ML estimates (not first-principles results):

NiGe(BO3)2 in #148 by ML-DFT-r2SCAN → static permittivity 8.5
BeZn3Se4(331) surface in #215 by ML-r2SCAN+rVV10 → surface energy 0.73 J/m2
Ba4RhAsI2 in #10 by ML-r2SCAN+rVV10 → mean electron mass 0.88 m_e
VMoO5(OH) in #2, H vacancy by ML-r2SCAN with HSE06 band edges (remark: further charges may be stable) → transition level above valence band (0/-1) 1.58 eV
Sc4AgIn3 in #123 by ML-DFT-r2SCAN → plasma frequency 3.36 eV
Sc6GaS5 in #12 by ML-DFT-r2SCAN → phonon-limited resistivity at 300 K 25.8 μΩ cm
InGaP2(001)/NiP interface by ML-DFT-r2SCAN → interface energy 1.09 J/m²
CsSiAsTe in P-1, (001) surface by ML-r2SCAN+rVV10 → surface energy 0.18 J/m2